Rough figures, taken from calculations and perturbed at random.

We consider a vacancy of Se next to interstitial H in zinc-blende ZnSe (F-43m), for which the approximate DFT-HSE06 association energy for neutral defects (positive = bound) is 1.4 eV.
Using approximate PBE0, we find that the E(0/−1) - E_VBM for a defect pair of In replacing Hf and Ti replacing Hf in monoclinic HfO2 (P2_1/c) is 0.73 eV.
If you need the valence-band offset (CaCd2As2 minus PrNbO4) for a CaCd2As2(0001)/PrNbO4(010) heterostructure (remark: 4f levels left out), approximate r²SCAN+rVV10 with HSE06 band edges gives 4.3 eV.
Based on approximate r²SCAN+rVV10 with HSE06 band edges, the Schottky barrier Φp for Pm-3m YAg(110) on P3221 SiO2(10-10) (remark: this method failed a lab check: a barrier's change between two metals on one substrate) is estimated at about 4.66 eV.
If you need the valence-band offset (CuPN2 minus FeF2) for a CuPN2(101)/FeF2(001) heterostructure, approximate r²SCAN+rVV10 with HSE06 band edges gives about 0.1 eV.
As for the S-decorated Ru (10-11) grain boundary (interstitial site 1 + tight substitutional site), the GB segregation energy E_seg per defect with approximate r²SCAN (Ansatz, relaxing) comes out at about -0.9 eV.
As for N on O's site next to a vacancy of O in θ-Al2O3 (C2/m) (remark: a lower state of N_O–v_O(+2) may be missing), the E(+3/+2) - E_VBM with approximate DFT-r2SCAN comes out at -0.70 eV.
Using approximate DFT-r2SCAN, we find that the E_seg (relative to bulk In0.5Ga0.5As) for Se incorporated on As or P sites at the In0.5Ga0.5As/InP(001) heterojunction interface (1.43×10¹⁴ per cm²) is about 0.02 eV.
At the approximate DFT-HSE06 level, the Em (3D) for diffusion of interstitial La in Si (charge state +3) (remark: At the highest saddle the closed shell isn't the lowest electronic state; If the spin changes on the way, to 2 unpaired electrons, the barrier in r2SCAN could be as low as 0.94 eV; If the spin changes on the way, to 2 unpaired electrons, the barrier in HSE06 could be as low as 1.17 eV) is 1.4 eV.
Question: For Nb2O5(100) with a Ru(0001) overlayer (remark: this method failed a lab check: a barrier's change between two metals on one substrate), what is the Schottky barrier Φp in approximate r²SCAN+rVV10 with HSE06 band edges? Answer: about 3.8 eV.
Next is the 1L ZrSe3/Sn(100) interface (remark: the sheet didn't stay whole), where approximate r²SCAN+rVV10 puts the unrelaxed work of separation W_sep at about 0.29 J m⁻².
Next is a defect pair of a vacant In site and F in an interstitial position in bixbyite In2O3 (Ia-3) (remark: v_In–F_i(0) can rearrange into a lower defect; the host may rearrange around v_In–F_i(0); v_In–F_i can rearrange into a lower defect; F_i can rearrange into a lower defect), where approximate DFT-HSE06 puts the association energy for neutral defects (positive = bound) at about 0.9 eV.
For MoSeS on SnSe2 (remark: this method failed a lab check: barrier for holes), we find the approximate r²SCAN+rVV10 with HSE06 band edges valence-band offset (SnSe2 minus MoSeS) to be -0.4 eV.
When a defect pair of Al replacing Y and N replacing O in C-type Y2O3 is treated with approximate DFT-r2SCAN, the E(0/−1) - E_VBM is 1.8 eV.
The short answer is that the approximate DFT-r2SCAN association energy for F_N•• + P_N× → (F_N-P_N)•• (positive = bound) for F on N's site next to P on N's site in wurtzite GaN (P63mc) is about 0.2 eV.
Note on the fluorine interstitial at the interface between In0.5Al0.5P and the In0.5Ga0.5P(001) substrate (0.78×10¹⁴ per cm²): E_seg (relative to bulk In0.5Al0.5P) with approximate DFT-r2SCAN is about -0.1 eV.
In this work, the association energy for Fermi level at the valence band maximum (positive = bound) for a defect pair of Ag replacing Zn and Cl replacing O in ZnO at the approximate DFT-HSE06 level is 0.57 eV.
